Surrogate-model predictions

1. L10 MnPt(110) on a monoclinic Nb2Se3(10-1) substrate: estimated r²SCAN+rVV10 work of separation W_sep 1.4 J/m²
2. Cmcm NiB(111) on Fm-3m ScS(100): estimated r²SCAN+rVV10 work of separation W_sep 1.8 J/m²
3. R-3m PdCoO2(01-15) on P63/mmc LaSeF(0001): estimated r²SCAN+rVV10 (remark: this method failed a lab check: work of separation) work of separation W_sep 1.7 J/m²
4. Fm-3m Pb(111) on Pbca PdSe2(001): estimated r²SCAN+rVV10 (remark: this method failed a lab check: work of separation) work of separation W_sep 0.7 J/m²